MgBGaS4 in I-4, #82 / ML-r2SCAN (remark: without LO-TO splitting) / highest zone-center phonon frequency 604 cm⁻¹
TlLaBr4 in Pnna, #52 / ML-r2SCAN+rVV10 (remark: without LO-TO splitting) / highest zone-center phonon frequency 175 cm⁻¹
CaZn2Ga3 in Im-3, #204 / ML-r2SCAN (remark: without LO-TO splitting) / highest zone-center phonon frequency 228 cm⁻¹
TbCu3S3 in R-3, #148 / ML-r2SCAN (remark: without LO-TO splitting) / highest zone-center phonon frequency 321 cm⁻¹
H2HgSiS4 in Pmn21, #31 / ML-r2SCAN (remark: without LO-TO splitting) / highest zone-center phonon frequency 1878 cm⁻¹
Sc3HgAlS7 in P63 / ML-r2SCAN (remark: without LO-TO splitting) / highest zone-center phonon frequency 473 cm⁻¹
ordered AlBSe0.5S2.5 in P1, #1 / ML-r2SCAN+rVV10 (remark: without LO-TO splitting) / highest zone-center phonon frequency 743 cm⁻¹
CaB2O4 in Pccn, #56 / ML-r2SCAN (remark: without LO-TO splitting) / highest zone-center phonon frequency 1417 cm⁻¹
CaCdHf2O6 in R-3m / ML-r2SCAN+U (remark: without LO-TO splitting) / highest zone-center phonon frequency 737 cm⁻¹
Zr6NbCuTe3O21 in P21, #4 / ML-r2SCAN (remark: without LO-TO splitting) / highest zone-center phonon frequency 827 cm⁻¹
NaNiVO4 in Imma / ML-r2SCAN (remark: without LO-TO splitting) / highest zone-center phonon frequency 870 cm⁻¹
ordered In0.6Al0.4As in C2, #5 / ML-HSEsol (remark: without LO-TO splitting) / highest zone-center phonon frequency 360 cm⁻¹
CaYF5 in C2/c, #15 / ML-r2SCAN (remark: without LO-TO splitting) / highest zone-center phonon frequency 493 cm⁻¹
SrScAlHfO6 in R3 / ML-r2SCAN (remark: without LO-TO splitting) / highest zone-center phonon frequency 768 cm⁻¹
Lu10Cu13C18 in I-43m / ML-r2SCAN (remark: without LO-TO splitting) / highest zone-center phonon frequency 1407 cm⁻¹
LiAlO2 in Fd-3m, #227 / ML-r2SCAN (remark: without LO-TO splitting) / highest zone-center phonon frequency 725 cm⁻¹